Compound; Space group; Functional; Static dielectric constant ε_0
Ra2TiAsO6; P21/c; ML-DFT-r2SCAN; 37.2
Al₂Si₂O₇; Fdd2; ML-DFT-r2SCAN; 6.27
HfLa₂O₅; Cmcm; ML-DFT-HSE06; 14.2
CdCa₃Te₄; P-43m; ML-r2SCAN+rVV10; 7.0
Fe₃InSr₉N₁₀; P2₁/m; ML-r2SCAN and HSE06; 17.3
Co₂NiCaO₆; Cm; ML-DFT-r2SCAN; 11.6
K2NaReO5; Pca21; ML-r2SCAN0; 6.9
WInO₄; P2₁/c; ML-r2SCANh; 32.6
Ti₂CdBaO₆; Amm2; ML-DFT-r2SCAN; 34.3
Cs2Pb2O3; I213; ML-r2SCAN and r2SCAN+rVV10; 9.1
NiRb₂Te₂; Immm; ML-r2SCAN and r2SCAN+rVV10; 8.9
bismuth niobate; Pnc2; ML-DFT-r2SCAN; 45.7
Ba3Te4O11; P-1; ML-DFT-r2SCAN; 16.2
MgBi₂Te₄; R-3m; ML-r2SCAN and r2SCAN+rVV10; 47.7
Y3MnSbS7; P63; ML-r2SCAN and HSE06; 20.5
Mg3MnCd2Te3Se3; P-1; ML-r2SCAN and r2SCAN+rVV10; 8.3